These calculated values have been blurred a little, so none is exact.

The approximate hybrid DFT (HSE06) value of the metastable (+1/+2) double donor level below the conduction band for Mg on Ga's site next to S on O's site in β-Ga2O3 (C2/m) is about 2.97 eV.
Using approximate hybrid DFT (HSE06), we find that the binding energy of the complex for neutral pair from neutral constituents (> 0 is attractive) for Sn_Hf-Lu_Hf in monoclinic HfO2 (P2_1/c) is -0.31 eV.
Question: For Ta on Hf's site next to Zr on Hf's site in monoclinic HfO2 (P21/c), what is the lowest energy found at a separation of 4.54 Å relative to the nearest-neighbor pair (charge state +1) in approximate DFT (r2SCAN)? Answer: 0.07 eV.
Within the approximate hybrid DFT (HSE06) approximation, the dopant energy at the interface relative to that in bulk Si0.5Ge0.5 for an interstitial chlorine impurity at the film-substrate interface of Si0.5Ge0.5 on Ge(001) (1.55 x 10^14 cm^-2) (remark: the alloy is an ordered stand-in) takes the value about 0.01 eV.
Approximate DFT (r2SCAN) | thallium occupying Ge or Si lattice sites at the interface of Si0.5Ge0.5 on (111)-oriented silicon (0.65 x 10^14 cm^-2) (remark: the alloy is an ordered stand-in) | E_seg (from bulk Si) | -0.16 eV
